compound; symmetry; system; method; result
CuCoO2; R-3m; at a temperature of 300 K; ML-r2SCAN; monoisotopic lattice thermal conductivity 126 W m-1 K-1
Sc3In2B4; P-3m1; -; ML-r2SCAN; estimated band gap Eg 0.00 eV